Predictions of a model fitted to DFT for materials that may not exist (not first-principles results)

With ML-HSE06+SOC, we obtain for the In0.5Al0.1875Ga0.3125As/AlxGa1−xAs (x = 0.375) interface (substrate: GaAs(001)) (remark: this method failed a lab check) a band offset VBM(first layer) − VBM(second layer) of 0.27 eV.
Calculations on the InP1−xSbx (x = 0.0625)/InAs1−xPx (x = 0.75) interface (substrate: InP0.9375Sb0.0625(110)) with ML-HSE06+SOC (remark: this method failed a lab check) yield a band offset VBM(first layer) − VBM(second layer) of 0.03 eV.
With ML-HSE06+SOC, we obtain for the Ge/AlAs1−xSbx (x = 0.1875) interface (substrate: GaAs(001)) (remark: this method failed a lab check) a band offset VBM(first layer) − VBM(second layer) of 0.84 eV.
With ML-HSE06+SOC, we obtain for the GaAs1−xSbx (x = 0.6875)/InAs1−xPx (x = 0.75) interface (substrate: In0.28Al0.72As(001)) (remark: this method failed a lab check) a band offset VBM(first layer) − VBM(second layer) of 0.88 eV.